Values estimated by a neural network (not simulated directly)

ML-r2SCAN with HSE06's shift predicts that amorphous Ni71Al29 oxynitride with 50% N (remark: a learned potential made the glass; this method failed a lab check) has a predicted Tauc optical gap of 3.0 eV. ML-DFT-r2SCAN predicts that amorphous Ba41Sc34Bi25 oxide (remark: a learned potential made the glass) has a dielectric constant κ (static) of 17. ML-r2SCAN+U predicts that RbPbFeOF6 (C2/m) has a m_h of 5 m0. ML-r2SCAN+U predicts that K2Co2PdO6 (C2/m) has a m_h of 6 m0. ML-DFT-r2SCAN predicts that MgIn (Pm-3m) has a predicted band-gap energy of 0.0 eV. ML-DFT-r2SCAN gives the (11-20) face of KZr2TiN4 (P63mc) an electron work function of 2.4 eV. ML-r2SCAN+rVV10 predicts that Im-3m Nb(111) on Fm-3m Au(111) (remark: this method failed a lab check) has a work of interfacial separation of 3.6 J/m^2. ML-r2SCAN+rVV10 with HSE06 band edges predicts that the ML Bi2Se3/TaS2 interface (remark: this method failed a lab check) has a Φ_Bn of 0.5 eV. ML-DFT-r2SCAN gives neutral V_N in Si4InN (P2/m) (N-rich) a formation energy E_f of 3.5 eV. ML-r2SCAN+rVV10 predicts that CuAu(101) on BaO-ended BaTiO3(001) (cubic perovskite structure) (remark: this method failed a lab check) has a work of separation (WoS) of 0.6 J/m^2. ML-r2SCANh predicts that HoAsO4 (I41/amd) has a total (electronic + ionic) dielectric constant of 9. ML-DFT (LDA) gives the (321) face of Ir3Ge7 (Im-3m) an electron work function of 4.8 eV.